Estimated by a model fitted to DFT

compound, theory, remark, work of separation per unit area [J/m2]
I4/mmm VNi3(112)/Pm-3m LaB6(111) interface, ML-r2SCAN+rVV10, -, 3.14
Fd-3m LuIr2(100)/F-43m InP(100) interface, ML-r2SCAN+rVV10, this method failed a lab check: work of separation, 3.25